Estimates from a network trained on simulations for known or invented materials (not first-principles results).

## Mg2Mn3CrS8 (C2/m)
ML-HSE06 results
predicted E_gap: 0.0 eV

## Mn3VCl8 (C2)
ML-HSE06 results
predicted E_gap: 3.9 eV

## Na2TlInO4 (I-4)
ML-DD-r2SCANH with spin-orbit coupling results
predicted E_gap: 3.1 eV

## RbPd2S3 (R-3m)
ML-HSE06 results
predicted E_gap: 1.8 eV

## V2AlMgO6 (P21/c)
ML-HSE06 results
predicted E_gap: 2.2 eV

## Cr(VO)2(PO4)2·4H2O (I4/m)
ML-HSE06 results
predicted E_gap: 2.9 eV

## TlAsW2O8 (P-3m1)
ML-HSE06 results
predicted E_gap: 4.5 eV

## MgGaSbTe (R3m)
ML-G0W0 with spin-orbit coupling results
predicted E_gap: 1.1 eV

## Ag2GePd3Se11 (P4/m)
ML-HSE06 results
predicted E_gap: 0.1 eV

## Sr3CoScO6 (P21)
ML-GW (G0W0 from r2SCAN) results
predicted E_gap: 3.0 eV

## SrMnTiN3 (C2/m)
ML-HSE06 results
predicted E_gap: 1.6 eV

## Nb3Se8Br4 (C2/m)
ML-HSE06 results
predicted E_gap: 1.3 eV